# Predictions of a model fitted to DFT

Task: estimate the ML-r2SCAN+rVV10 result for RbKZn2As2 in P4mm (at 300 K).
Answer: lattice thermal conductivity in 100 nm grains 1.72 W/(m K)

Q: What does ML-r2SCAN give for Ni4SrF10 in I4/m (at a temperature of 300 K)?
A: The lattice thermal conductivity in 100 nm grains is 3.12 W/(m K).

Q: What does ML-r2SCAN give for Sr3Nb2O8 in Cmce (at 300 K)?
A: The lattice thermal conductivity in 100 nm grains is 2.13 W/(m K).

Task: estimate the ML-r2SCAN result for Ba3Ge4Se in P63mc (at a temperature of 300 K).
Answer: lattice thermal conductivity in 100 nm grains 0.68 W/(m K)

Q: What does ML-r2SCAN give for NaCd2InS4 in I-42m (at a temperature of 300 K)?
A: The lattice thermal conductivity in 100 nm grains is 2.21 W/(m K).

Q: What does ML-r2SCAN give for La2O3 in C2/m (at a temperature of 300 K)?
A: The lattice thermal conductivity in 100 nm grains is 1.97 W/(m K).

Task: estimate the ML-r2SCAN+U result for MgCuF4 in Cmmm (at a temperature of 300 K).
Answer: lattice thermal conductivity in 100 nm grains 7.8 W/(m K)

Task: estimate the ML-r2SCAN result for ordered Sr0.5Ca0.5AgSb in P-3m1 (at a temperature of 300 K).
Answer: lattice thermal conductivity in 100 nm grains 1.17 W/(m K)

Task: estimate the ML-r2SCAN+U result for Sr3Mn2HfO9 in P-3m1 (at a temperature of 300 K).
Answer: lattice thermal conductivity in 100 nm grains 4.9 W/(m K)

Task: estimate the ML-r2SCAN+rVV10 result for GeAs2 in Pnma (at a temperature of 300 K).
Answer: lattice thermal conductivity in 100 nm grains 6.4 W/(m K)

Task: estimate the ML-r2SCAN result for InAlMoO6 in P42nm (at a temperature of 300 K).
Answer: lattice thermal conductivity in 100 nm grains 5.2 W/(m K)

Q: What does ML-r2SCAN+rVV10 give for CaIF in P4/nmm (at a temperature of 300 K)?
A: The lattice thermal conductivity in 100 nm grains is 2.07 W/(m K).